Machine-learning estimates, not calculations

[ML-predicted r²SCAN+rVV10] K(110) grown on YPt2(111): work of separation W_sep = 1.34 J m⁻²